Output of a DFT surrogate for materials that may not exist (not simulated directly)

Y2SO5 [Pnma] by ML-r²SCAN+U → Poisson's ratio 0.288
La$_{6}$Mg$_{5}$Sn [Cmmm, no. 65] by ML-r2SCAN meta-GGA → Poisson's ratio 0.263
MgTa$_{4}$Te$_{6}$S$_{2}$ [P-6m2, no. 187] by ML-r2SCAN meta-GGA → Poisson's ratio 0.241
Sr$_{2}$CaPd$_{3}$Bi$_{4}$ [P-4m2, no. 115] by ML-r²SCAN+rVV10 → Poisson's ratio 0.379
Sc$_{2}$FeIr$_{4}$B$_{4}$ [Fmmm, no. 69] by ML-r2SCAN meta-GGA → Poisson's ratio 0.271
Co3GeSn2 [P6/mmm] by ML-r2SCAN meta-GGA → Poisson's ratio 0.245
Ti$_{2}$HfIr$_{3}$ [P4/mmm, no. 123] by ML-r2SCAN meta-GGA → Poisson's ratio 0.335
Ca$_{2}$Ru$_{2}$Al [Immm, no. 71] by ML-r2SCAN meta-GGA → Poisson's ratio 0.298
Zn3Ga2Ag18Sn4Pt [P1] by ML-r2SCAN meta-GGA → Poisson's ratio 0.392
Mg$_{3}$Al$_{5}$Zn$_{5}$Ag$_{6}$Pd$_{2}$ [C2/m, no. 12] by ML-r2SCAN meta-GGA → Poisson's ratio 0.333
MgZr5C6 [C2/m] by ML-r2SCAN meta-GGA → Poisson's ratio 0.221
Re9Mo3Ir4N4 [P63mc] by ML-r2SCAN meta-GGA → Poisson's ratio 0.274
MgPd$_{2}$Si [I4/mmm, no. 139] by ML-r2SCAN meta-GGA → Poisson's ratio 0.385
TiV$_{3}$O$_{8}$ [C2, no. 5] by ML-r²SCAN+U → Poisson's ratio 0.331
SrBi$_{3}$ [Pm-3m, no. 221] by ML-r²SCAN+rVV10 → Poisson's ratio 0.365
Sr$_{2}$Ir$_{9}$Si$_{6}$ [P6/mmm, no. 191] by ML-r2SCAN meta-GGA → Poisson's ratio 0.276